ML estimates for materials that may not exist (not simulated directly)

SrPdAl in Pbcm; ML-DFT-r2SCAN; resistivity times mean free path 25.7 ×10⁻¹⁶ Ω m²
Ca5Ti7Al28Au15 in Pnma; ML-DFT-r2SCAN; resistivity times mean free path 35.6 ×10⁻¹⁶ Ω m²